Surrogate-model predictions

Al(111) deposited on LuPd(100) by estimated r²SCAN+rVV10 → work of separation 2.9 J/m2
Pnma Ir3Si4(100) on Pnma IrSi(011) by estimated r²SCAN+rVV10 → work of separation 4 J/m2
V2B3(010) deposited on PrB6(111) by estimated r²SCAN+rVV10 → work of separation 3.2 J/m2
TmAu(110) deposited on Bi2O2Se(103) by estimated r²SCAN+rVV10 (remark: this method failed a lab check: work of separation) → work of separation 2.2 J/m2